compound & space group & functional & plasma frequency ω$_p$ [eV] \\
\hline
CeRhSi & Pnma & ML-r²SCAN & 1.74 \\
CrFe$_3$Rh$_4$ & Pmma & ML-r²SCAN & 3.59 \\